Estimates for ideal, clean interfaces

hexagonal tungsten diselenide (0001) covered by hexagonal ScAl3C3(0001); estimated r2SCAN+rVV10; work of separation W_sep 1.18 J m-2
I-42d MgSiAs2(110) on Cmcm Ca3VN3(001); estimated r2SCAN+rVV10; work of separation W_sep 1.61 J m-2
Pm-3m PbTiO3(100) on Cmcm La3TaO7(100); estimated r2SCAN+rVV10; work of separation W_sep 1.83 J m-2
cubic gallium arsenide (111)A covered by cubic CoGa(110); estimated r2SCAN+rVV10 (remark: this method failed a lab check: work of separation); work of separation W_sep 1.33 J m-2
monoclinic CuAl(10-1) covered by fcc nickel(100); estimated r2SCAN+rVV10; work of separation W_sep 4.14 J m-2
cubic PdCu3(100) covered by cubic cobalt aluminide (110); estimated r2SCAN+rVV10; work of separation W_sep 3.55 J m-2
orthorhombic tin monosulfide (100) covered by hexagonal magnesium diboride (10-11); estimated r2SCAN+rVV10 (remark: this method failed a lab check: work of separation); work of separation W_sep 0.94 J m-2
I41md TaP(001) on Fm-3m GeTe(100); estimated r2SCAN+rVV10 (remark: this method failed a lab check: work of separation); work of separation W_sep 3.31 J m-2
tetragonal molybdenum dioxide (101) covered by orthorhombic ruthenium diboride (001); estimated r2SCAN+rVV10; work of separation W_sep 2.38 J m-2
cubic ruthenium monosilicide (100) covered by hexagonal praseodymium(0001); estimated r2SCAN+rVV10 (remark: this method failed a lab check: work of separation); work of separation W_sep 3.51 J m-2
orthorhombic bismuth indate (100) covered by hexagonal niobium nitride (10-11); estimated r2SCAN+rVV10 (remark: this method failed a lab check: work of separation); work of separation W_sep 3.06 J m-2
D03 LaMg3(100) covered by hexagonal pentatitanium trisilicide (10-10); estimated r2SCAN+rVV10; work of separation W_sep 2.41 J m-2
rhombohedral molybdenum diboride (10-14) covered by D022 NbGa3(001); estimated r2SCAN+rVV10; work of separation W_sep 3.15 J m-2
hexagonal cadmium sulfide (11-20) covered by rhombohedral aluminum fluoride (10-14); estimated r2SCAN+rVV10; work of separation W_sep 0.72 J m-2
cubic zinc sulfide (111)A covered by cubic LiZn(111); estimated r2SCAN+rVV10 (remark: this method failed a lab check: work of separation); work of separation W_sep 1.24 J m-2
tetragonal copper indium diselenide (110) covered by hexagonal manganese bismuth (10-10); estimated r2SCAN+rVV10 (remark: this method failed a lab check: work of separation); work of separation W_sep 1.08 J m-2
trigonal boron oxide (01-11) covered by bcc chromium(110); estimated r2SCAN+rVV10 (remark: this method failed a lab check: work of separation); work of separation W_sep 1.1 J m-2
Pm-3m TbMg(110) on Fm-3m CaF2(110); estimated r2SCAN+rVV10 (remark: this method failed a lab check: work of separation); work of separation W_sep 0.96 J m-2
P6/mmm MgB2(10-11) on F-43m TaRuSb(110); estimated r2SCAN+rVV10 (remark: this method failed a lab check: work of separation); work of separation W_sep 2.67 J m-2
gallium phosphate (01−12) with a CuAu(101) overlayer; estimated r2SCAN+rVV10 (remark: this method failed a lab check: a work of adhesion's change between two substrates); work of separation W_sep 0.84 J m-2
rhombohedral antimony telluride (0001) covered by tetragonal iron trigallide (111); estimated r2SCAN+rVV10; work of separation W_sep 0.86 J m-2
cubic gallium phosphide (110) covered by cubic potassium selenide (110); estimated r2SCAN+rVV10; work of separation W_sep 0.68 J m-2
orthorhombic phosphorus(010) covered by cubic MgAg(110); estimated r2SCAN+rVV10 (remark: this method failed a lab check: work of separation); work of separation W_sep 1.02 J m-2
Fm-3m LaMg3(111) on Pm-3n V3Ge(110); estimated r2SCAN+rVV10; work of separation W_sep 2.87 J m-2